Output of a DFT surrogate:

According to ML-r2SCAN+U on a learned potential's paths, V_{O} migration in ZrWO4 in C2/m (ion charge: -2, path: the easiest) has a migration barrier of 1.17 eV.

At the ML-r2SCAN on a learned potential's paths level, V_{Ba} migration in BaIr in P63/mmc (path: the easiest) shows a migration barrier of 0.77 eV.

At the ML-HSE06 on a learned potential's paths level, V_{O} migration in nitrogen pentoxide in C2/c (ion charge: -2, path: the easiest) shows a migration barrier of 0.74 eV.

According to ML-r2SCAN on a learned potential's paths, interstitial barium (Ba_{i}) diffusion in Ba3SrSi12Pb4O36 in Pmm2 (ion charge: 2, path: the easiest) has a migration barrier of 2.15 eV.

At the ML-r2SCAN+rVV10 on a learned potential's paths level, V_{Pt} migration in Pt3As2S8 in P-3m1 (ion charge: 2, path: the easiest) shows a migration barrier of 1.65 eV.

At the ML-r2SCAN on a learned potential's paths level, V_{Mg} migration in MgAgZn2 in Pmmn (path: the easiest) shows a migration barrier of 0.70 eV.

At the ML-r2SCAN on a learned potential's paths level, V_{O} migration in Zn2PdO4 in Imma (ion charge: -2, path: the easiest) shows a migration barrier of 1.20 eV.

At the ML-r2SCAN+rVV10 on a learned potential's paths level, interstitial silver (Ag_{i}) diffusion in Ag2MgGeTe4 in I-42m (ion charge: 1, path: the easiest) shows a migration barrier of 0.23 eV.

According to ML-r2SCAN on a learned potential's paths, interstitial gold (Au_{i}) diffusion in LaAu6 in C2/c (path: the easiest) has a migration barrier of 0.25 eV.

At the ML-r2SCAN on a learned potential's paths level, interstitial oxygen (O_{i}) diffusion in CoTi7(CO3)16 in P-1 (path: the easiest) shows a migration barrier of 0.86 eV.

At the ML-r2SCAN on a learned potential's paths level, V_{Li} migration in Li2CdSiS4 in Pc (ion charge: 1, path: the easiest) shows a migration barrier of 0.60 eV.

According to ML-HSE06 on a learned potential's paths, Ag migration by the vacancy mechanism in La3AgSiSe7 in P63 (charge: 1, path: the easiest) has a migration barrier of 0.46 eV.